Estimates, from a fitted model

ML-estimated room-temperature resistivity [μΩ-cm]
Fe2LiB2 is 135
Ta3FeS6 (P6322, #182) is 276
GeRu7 is 47.2
MgZnCr is 60
Mo2Ga2Sb is 69
C2/m Lu11Hf4Sb22 is 82
TaIn is 49.2
Ir0.97Te1.94O0.06 is 166
Pt3N is 48.2
PrNi2Au2C is 67
TbMn4Fe9 is 124
ZnIn2 is 8.0
Pt3Au is 14.4
MnNi4S is 50.1
SrP12Os4 is 766
P63/mmc Re0.5Mn0.5 is 47.5
Sc3Ge4Ir4 is 236
BRh3 is 43.4
GdAl0.8Si1.2 is 70
CsIr2As2 is 100
Mn3Cu2S8 is 403
LaYRhSb2Pd is 104
Cu2Sn0.8559Si0.0951 is 12.7
La2Hf is 99
Re2As is 78
TmNi2B2Os is 83
Eu0.05Sr0.95Cu9Sn4 is 25.1
Zr2SiC is 35.5
PrRu1.5Si0.5 is 102
ZrCoB is 63
CeB is 76
Ba2MgPb is 186